Approximate values: calculated results with some random noise added.

The value we adopt for the approximate r2SCAN (VASP, relaxed) electron Schottky barrier shift Δφ_Bn of wide sample 9 of an amorphous Ti₀.₅₀(Si,Ge)0.50 contact on Si₀.₅Ge₀.₅ with In in place of Si at site 2 of atomic layer 1 (neighboring atoms: 1 Ti, 1 Ge and 3 Si) is about 0.00 eV.
For a system consisting of In-doped a-Ti₀.₅₀Si₀.₅₀/Si contact sample 4 (dopant on Si site 4, layer 2, coordination: 1 Ti + 4 Si), the approximate r2SCAN (VASP, relaxed) electron Schottky barrier shift Δφ_Bn is about 0.28 eV.
The table lists the approximate r2SCAN (VASP, relaxed) electron Schottky barrier shift Δφ_Bn for S-doped a-Ti₀.₅₀Ge₀.₅₀/Ge contact sample 3 (dopant on Ge site 3, layer 1, coordination: 1 Ti + 3 Ge) as about -0.20 eV.
We report the approximate r2SCAN (VASP, relaxed) electron Schottky barrier shift Δφ_Bn for P for Si in plane 1 (site 1, with 4 Si as neighbours) at a contact of amorphous Zr0.50Si0.50 on Si, sample 3 as -0.1 eV.
